Surrogate-model predictions

At the ML-r2SCAN+rVV10 level, the ThRh3(110)/Nb2Se3(10-1) interface shows a work of separation of 2.06 J/m².

According to ML-r2SCAN+rVV10, the MgWO4(110)/AgCoO2(0001) interface has a work of separation of 0.86 J/m².

At the ML-r2SCAN+rVV10 level, the RbBr(100)/MgGeN2(010) interface shows a work of separation of 0.35 J/m².

According to ML-r2SCAN+rVV10, the Rh(100)/InGaSb2(001) [zincblende (100)] interface (remark: this method failed a lab check: work of separation) has a work of separation of 3.41 J/m².

According to ML-r2SCAN+rVV10, the Zn(0001)/WC-ended W2C(110) interface (remark: this method has passed no lab check, and failed one on pairs that react) has a work of separation of 2.68 J/m².

According to ML-r2SCAN+rVV10, the TaB(010)/RuO2(110) interface has a work of separation of 5.17 J/m².

At the ML-r2SCAN+rVV10 level, P21/c SrBiO3(010) on R-3m RbLuSe2(10-14) shows a work of separation of 0.95 J/m².

According to ML-r2SCAN+rVV10, Ru(0001) on Nb-ended NbB2(0001) (aluminium diboride structure) (remark: this method has passed no lab check, and failed one on pairs that react) has a work of separation of 6.07 J/m².

At the ML-r2SCAN+rVV10 level, F-43m TiPtSn(110) on Fdd2 Au2O3(010) shows a work of separation of 4.16 J/m².

According to ML-r2SCAN+rVV10, the Zr5Si3(0001)/KLaTe2(0001) interface (remark: this method failed a lab check: work of separation) has a work of separation of 0.74 J/m².

At the ML-r2SCAN+rVV10 level, the BaNbO3(100)/Pt2B(0001) interface shows a work of separation of 2.37 J/m².

According to ML-r2SCAN+rVV10, the ZrB2(11-20)/PdSi(101) interface has a work of separation of 3.24 J/m².